Output of a DFT surrogate:

With ML-r2SCAN, we obtain for BeHf on amorphous HfO2 with 4.5 O/nm² between them (remark: a learned potential made the glass) an unrelaxed interfacial separation energy per unit area of 3.62 J/m^2.